All values below are estimates from a machine-learned model of what the named method would give, not calculations or measurements. Some random noise has been added.

For a vacancy decorated with one Ga on adjacent substitutional sites in diamond cubic Si (Fd-3m) with zinc at an interstitial site attached, the interstitial binding energy (relative to the existing neutral cluster and a distant neutral interstitial, positive if bound) expected from ML-predicted HSE06 is 4.40 eV.
Note that the ML-predicted r2SCAN+rVV10 relaxed adhesion energy (work per area to split the interface, minimized over which surface keeps the impurity) for an interface holding boron at a coverage of 3/4 ML between NiAl (110) and MgF2 (110) (remark: this method failed a lab check: a work of adhesion's change between two substrates) is 0.5 J m-2.
The table lists the ML-predicted r2SCAN relaxed separation work (lower of the values for leaving the impurity on the film or on the substrate) for Pb (111) on NaCl (110) with an amount of hydrogen equivalent to 0.20 ML where the two meet (remark: not checked against measurements) as 0.11 J m-2.
In the ML-predicted r2SCAN description of ScSi on Ge (110) with a single gold interstitial at the interface (remark: an idealized interface), the bulk-to-interface segregation energy is -2.96 eV.
What does ML-predicted r2SCAN give for the segregation energy per atom (most stable interface position minus a position inside the semiconductor) of an interstitial iron atom at the ZrC/Si (110) interface (remark: an idealized interface)? about -1.7 eV.
